{"compound": "Bi3 S4 Sb1 Se3 Te1", "space_group": "Cm", "method": "ML-r2SCANh", "electronic contribution to the dielectric constant": 13}
{"compound": "Ag2 Cd1 S4 Si1", "space_group": "I-4", "method": "ML-r2SCAN meta-GGA", "electronic contribution to the dielectric constant": 5.8}
{"compound": "Pb2Ta2O7 (lead pyrotantalate)", "space_group": "R-3m", "method": "ML-r2SCAN meta-GGA", "electronic contribution to the dielectric constant": 6.0}
{"compound": "Al1 In1 Ir2 O6", "space_group": "R-3", "method": "ML-r2SCAN meta-GGA", "electronic contribution to the dielectric constant": 6.2}
{"compound": "barium strontium hafnium oxide Ba2SrHf2O7", "space_group": "P2/m", "method": "ML-r2SCAN meta-GGA", "electronic contribution to the dielectric constant": 4.1}
{"compound": "B2 Cu2 K1 La1 Te6", "space_group": "P-3", "method": "ML-HSE06 hybrid DFT", "electronic contribution to the dielectric constant": 6.1}
{"compound": "YS2 (yttrium disulfide)", "space_group": "P21", "method": "ML-r2SCAN and r2SCAN+rVV10", "electronic contribution to the dielectric constant": 8}
{"compound": "Ag4 Be1 Cd1 Ge2 S8", "space_group": "P-4", "method": "ML-r2SCAN meta-GGA", "clamped-ion permittivity ε_∞ computed with the r2SCAN functional": 6.4}
{"compound": "Be3 I1 In1 O12 Sr8", "space_group": "P-1", "method": "ML-r2SCAN meta-GGA", "clamped-ion permittivity ε_∞ computed with the r2SCAN functional": 3.5}
{"compound": "AlVO4 (aluminum vanadate)", "space_group": "Cmcm", "method": "ML-HSE06 hybrid DFT", "electronic contribution to the dielectric constant": 3.6}
{"compound": "GaTe (gallium telluride)", "space_group": "R-3m", "method": "ML-HSE06 hybrid DFT", "electronic contribution to the dielectric constant": 8}
{"compound": "Er1 H1 Se1", "space_group": "P-6m2", "method": "ML-HSE06 hybrid DFT", "electronic contribution to the dielectric constant": 7.6}